Estimates from a network trained on simulations (not first-principles results)

Ca2MnTiO5 (Ima2) | ML-r2SCAN+U | me* along c 1.51 m₀
LiScP2Se6 (C2) | ML-r2SCAN+rVV10 | mdh* 2.43 m₀